# Learned estimates of DFT results for known or invented materials (not calculations)

Within ML-r2SCAN with HSE06's shift, amorphous Sn72Hf28 oxide (remark: a learned potential made the glass; this method failed a lab check) is found to have an index of refraction (n) for 633 nm light of 2.059.
Within ML-r2SCAN with HSE06's shift, amorphous Se59Si33Ta8 oxide (remark: a learned potential made the glass; this method failed a lab check) is found to have an index of refraction (n) for 633 nm light of 1.777.
Within ML-r2SCAN with HSE06's shift, glassy La0.66Hf0.2P0.14OxNy (N/(N+O) = 0.13) (remark: a learned potential made the glass; this method failed a lab check) is found to have an index of refraction (n) for 633 nm light of 2.078.
glassy Al0.78La0.13Sr0.09O1.455 was studied in ML-r2SCAN with HSE06's shift (remark: a learned potential made the glass; this method failed a lab check), where its index of refraction (n) for 633 nm light equals 1.729.
Within ML-r2SCAN with HSE06's shift, amorphous Al46Hf38Zr16 oxynitride with 50% N (remark: a learned potential made the glass; this method failed a lab check) is found to have an index of refraction (n) for 633 nm light of 2.272.
Within ML-r2SCAN with HSE06's shift, amorphous Zn61Sn22Ge17 oxide (remark: a learned potential made the glass; this method failed a lab check) is found to have an index of refraction (n) for 633 nm light of 1.992.
Within ML-r2SCAN with HSE06's shift, glassy GeOxNy (N/(N+O) = 0.4) (remark: a learned potential made the glass; this method failed a lab check) is found to have an index of refraction (n) for 633 nm light of 1.957.
Within ML-r2SCAN with HSE06's shift, glassy W0.53Lu0.47O2.295 (remark: a learned potential made the glass; this method failed a lab check) is found to have an index of refraction (n) for 633 nm light of 1.933.